The following values are all machine-learning estimates of the named functional's results, rather than calculations or measurements. Some random noise has been added.

According to ML-predicted HSE06, the association energy (energy released on pairing, with all species neutral) for one Ta atom adsorbed on the sheet immediately neighbouring substitutional O on the Mo site in 1L-MoTe2 equals about 3.42 eV.
The short answer is that the ML-predicted HSE06 complex binding energy (energy released on pairing) for neutral pair from neutral constituents for the Ta_i–Ta_i center in zinc-blende ZnTe is 1.64 eV.
The short answer is that the ML-predicted HSE06 binding energy (positive if they attract) (between neutral defects) for the complex formed by Ge-site Br and Ge-site Ca in zinc-blende Si0.5Ge0.5 (compositionally ordered alloy) is 1.6 eV.
Note that the ML-predicted r²SCAN interface segregation energy (referenced to the dopant inside the semiconductor, negative if the best interface site attracts it) for an interstitial Zn atom at the SiGe(100) face beneath a layer of Ti5Si3 (remark: an idealized interface) is -1.7 eV.
